Estimates, from a fitted model

For each compound: ML-estimated bulk modulus [GPa]; ML-estimated thermal conductivity [W/(m K)]; ML-estimated hardness H [GPa]
SrCoWO6, 95 3.0 6.1
Fe0.25Mn0.75, 118 13 4.90
LiGaH4, 10.0 3.4 1.27
Sr2S2O7, 65 2.2 2.10
MgRhInO4, 171 8 9.4
CeGeO4, 171 8.0 9.5
YEr3Os3O12, 179 2.6 12.1
La1.33In0.67O3, 127 4.0 6.5
CuH4Sr4N4 (P21/c, No. 14), 53 1.7 4.25
CeAs12, 48.3 2.0 3.43
SbF5, 14.2 2.6 1.45
Rb2C2, 17.0 2.1 1.12
YbCo0.92Fe0.08O3, 194 4.5 11.5
NH4P4O6Br, 18.3 1.8 1.98
SnMoO4, 200 7.5 11.8
YInTl, 62 16 1.53
MoC, 351 130 23.0
Zr2SiF12, 45.0 2.3 4.46
Rb2Te2O7, 70 2.4 3.77
Al2PbTi2O8, 84 2.0 6.4
Ti0.75Zr0.25Se2, 39.8 2.6 1.53
HfAl12, 82 36 3.31
Sb2Pt3Se8, 38.1 2.0 1.55
BeP (P63/mmc, No. 194), 94 16 8.0